Machine-learning estimates, not calculations

KCl (110)/Xe (110) | estimated r2SCAN+rVV10 | work of separation 0.13 J m⁻²
HoHg (100)/Cu<sub>3</sub>TaTe<sub>4</sub> (100) | estimated r2SCAN+rVV10 (remark: this method failed a lab check: work of separation) | work of separation 1.98 J m⁻²
Fm-3m Cs2TeCl6(110) on Fm-3m GeTe(111) | estimated r2SCAN+rVV10 | work of separation 0.25 J m⁻²
Pd<sub>3</sub>Sn (100)/NaScO<sub>2</sub> (0001) | estimated r2SCAN+rVV10 (remark: this method failed a lab check: work of separation) | work of separation 0.72 J m⁻²
Pd (100)/Al (111) | estimated r2SCAN+rVV10 | work of separation 4.75 J m⁻²
CaGeN<sub>2</sub> (100)/SrMg<sub>2</sub>N<sub>2</sub> (10-11) | estimated r2SCAN+rVV10 | work of separation 1.29 J m⁻²
BaPd (010)/Sn (110) | estimated r2SCAN+rVV10 | work of separation 1.44 J m⁻²
La (001)/N-terminated Ta<sub>2</sub>N (0001) interface | estimated r2SCAN+rVV10 (remark: this method has passed no lab check, and failed one on pairs that react) | work of separation 3.03 J m⁻²